Estimated by a model fitted to DFT

ML-estimated HSE06 run on wurtzite ZnO, Ga on Zn's site next to P on O's site (remark: shallow levels aren't counted) finished: +2/+1 thermodynamic level (from VBM) = 0.33 eV
ML-predicted HSE06 run on 4H-SiC (P63mc), one H atom in an interstitial position as a nearest neighbour of Bi substituting for Si finished: binding energy evaluated at mid-gap = 0.61 eV